Machine-learning estimates, not calculations

Within ML-estimated r2SCAN+rVV10, P63/mmc Nd(0001) on Imma Ca3GeO(110) (remark: this method failed a lab check: work of separation) is found to have a work of separation (WoS) of 1.5 J/m2.
Within ML-estimated r2SCAN+rVV10, C15 HfMo2 (111) on a rhombohedral Al2O3 (01-12) substrate (remark: this method failed a lab check: work of separation) is found to have a work of separation (WoS) of 2.25 J/m2.
tetragonal Ba2ZrO4 (001) on a tetragonal MnO2 (100) substrate was studied in ML-estimated r2SCAN+rVV10, where its work of separation (WoS) equals 0.8 J/m2.
Within ML-estimated r2SCAN+rVV10, C2/m TaSb2(20-1) on Cmcm NbB(111) is found to have a work of separation (WoS) of 2.3 J/m2.